{"compound": "Mg2RaN2", "space_group": "#139", "method": "ML-r2SCAN", "effective mass of holes [m0]": 1.05}
{"compound": "InMgS3", "space_group": "#14", "method": "ML-r²SCAN+rVV10", "effective mass of holes [m0]": 2.15}
{"compound": "VHIF", "space_group": "#160", "method": "ML-r²SCAN+rVV10", "effective mass of holes [m0]": 4.6}
{"compound": "Rb2KRhO4", "space_group": "I-4", "method": "ML-r2SCAN", "effective mass of holes [m0]": 17.4}
{"compound": "LiCd2AlS4", "space_group": "#31", "method": "ML-r²SCAN+rVV10", "effective mass of holes [m0]": 1.40}
{"compound": "K3TaS4", "space_group": "#42", "method": "ML-r2SCAN", "effective mass of holes [m0]": 2.07}
{"compound": "Pb2PuFeO6", "space_group": "#146", "method": "ML-r²SCAN+U", "effective mass of holes [m0]": 2.87}
{"compound": "Zn2SnGeN4", "space_group": "#82", "method": "ML-r2SCAN", "effective mass of holes [m0]": 1.04}
{"compound": "MgPtTeO6", "space_group": "#186", "method": "ML-r2SCAN", "effective mass of holes [m0]": 4.2}
{"compound": "Ag2InAlTe4", "space_group": "#17", "method": "ML-r2SCAN", "effective mass of holes [m0]": 0.56}
{"compound": "TlUO4", "space_group": "#65", "method": "ML-r2SCAN", "effective mass of holes [m0]": 3.7}
{"compound": "copper(II) fluorosulfate", "space_group": "#14", "method": "ML-r2SCAN", "effective mass of holes [m0]": 8.7}